formula & theory & remark & n-type barrier height [eV] \\
\hline
Mo3Ga/GaN (000-1) & ML-r²SCAN with HSE06 band edges & this method failed a lab check & 1.02 \\
CuSe2/diamond (100) & ML-r²SCAN with HSE06 band edges & this method failed a lab check & 3.93 \\
GdSi2/InGaAs2 (110) & ML-r²SCAN with HSE06 band edges & this method failed a lab check; 4f levels left out & -0.09 \\
VP4 on AlGaN2(000-1) & ML-r²SCAN with HSE06 band edges & this method failed a lab check & 1.38 \\
Sc3Si5/3C-SiC (110) & ML-r²SCAN with HSE06 band edges & this method failed a lab check & 0.46 \\
ZrW2 on c-BN(110) & ML-r²SCAN with HSE06 band edges & this method failed a lab check & 3.19 \\
NiAl/6H-SiC (000-1) & ML-r²SCAN with HSE06 band edges & this method failed a lab check & 1.27 \\
ZrRu on F-terminated diamond(110) & ML-r²SCAN with HSE06 band edges & this method failed a lab check & 1.03 \\
LaNi3/AlGaAs2 (001) & ML-r²SCAN with HSE06 band edges & this method failed a lab check & 0.53 \\
Pd/AlN (0001) & ML-r²SCAN with HSE06 band edges & this method failed a lab check & 3.13 \\
V3Ge/AlGaN2 (000-1) & ML-r²SCAN with HSE06 band edges & this method failed a lab check & 1.82 \\
YCo5/Cd2SeTe (001) & ML-r²SCAN with HSE06 band edges & this method failed a lab check & -0.15 \\
NiAs/AlGaN2 (0001) & ML-r²SCAN with HSE06 band edges & this method failed a lab check & 1.60 \\
Ni3Sn4 on Si(001), with segregated Te & ML-r²SCAN with HSE06 band edges & this method failed a lab check & 0.45 \\
PdCoO2/Si (110), with interfacial Te & ML-r²SCAN with HSE06 band edges & this method failed a lab check & 0.07 \\
Mg2Cu on CdZnTe2(110) & ML-r²SCAN with HSE06 band edges & this method failed a lab check & 0.38 \\